Estimates, from a fitted model

# ML-estimated volume per atom [Å³]; ML-estimated modulus of elasticity [GPa]; ML-estimated bulk modulus [GPa]; ML-estimated characteristic Debye temperature [K]
Mn3As3PbO12 | 13.3 93 84 375
Rb2EuFeC6O6 | 16.0 58 50 308
Eu7Ag44As23 | 19.7 60 73 181
LiNiF3 [Pnma] | 10.0 108 81 518
Ta0.2Nb0.8Fe1.14Te3 | 24 55 36.8 191
CuSe6O13 | 14.2 44.2 30.9 267
GaBi6RuPt6O24 | 13.2 126 119 295
N4SeBr4 | 25 13.7 9.9 133
EuNa2S3Tl | 25 42.5 34.1 205
KNaCrO4 | 15.7 39.8 31.6 330
Rb2SI4.64Cl1.36 | 38 16.3 13.6 118
LiTeRh3O8 | 11.0 144 142 408
TbRh3Si | 15.7 195 168 341
Li4Ga4Si2SnSe13 | 24 45.4 32.8 233
Cs3PrBi2O6 | 23 44.6 35.6 182
Na3SbF8 | 13.5 40.6 32.5 313
In4GaH14N | 13.9 20.9 13.3 212
CsBa2Ge4O10F [P21/c] | 16.5 80 65 332
Rb2Bi2Ga2Se7 | 31 29.6 20.1 155
KCdH10Ru2C4O22 | 11.7 27.5 20.4 279
TbSi2Pd | 17.6 153 121 368
Al4HgH6C7I | 14.5 30.5 20.4 264
K2PH5O6 | 11.5 33.6 26.9 346
BaH12S2Se2C4Cl2 | 14.4 15.6 12.9 202
BaY2Se4 | 28 70 55 239
Ta2MgBa3Te9 [P-3m1] | 33 41.5 34.0 157
Zr0.01Nd0.99Mn2Si2 [I4/mmm] | 16.9 180 104 434
CsLiZnO2 | 15.4 74 56 310
EuInAg | 26 55 45.1 175
Cu4HfN4 | 11.4 141 143 350
Zr2SbN | 17.5 169 136 316
MgGeAu | 18.7 81 92 248